Estimates only: a machine-learned model predicted what each named method would give, and no value below is a calculation or measurement. Some random noise has been added.

For the Cu (111)/IrO$_2$ (101) stack with a sheet density of 1.0e15 S atoms per cm² between the layers (remark: not checked against measurements), we find the ML-predicted DFT (r2SCAN) relaxed film-substrate work of separation to be 0.97 J m-2.
If you need the work of separation (relaxed separated slabs minus the joined interface, per unit area, with the impurity on its preferred side) for the Au (001)/HfSiO$_4$ (100) boundary decorated with O at a coverage of 0.56 ML (remark: this method failed a lab check: a work of adhesion's change between two substrates), ML-predicted r2SCAN+rVV10 gives 1.0 J m-2.
We consider F at an interstitial site sitting between the amorphous AlO$_{1.29}$N$_{0.14}$ film and the Si (001) surface (remark: an idealized interface; a learned potential made the glass), for which the ML-predicted DFT (r2SCAN) best-site segregation energy is -1.9 eV.
Method: ML-predicted hybrid DFT (HSE06); property: binding energy (positive if they attract) (between neutral defects); structure: a B–C defect pair (B_Ge–C_i) in zinc-blende SiGe (compositionally ordered alloy); value: about 2.13 eV.
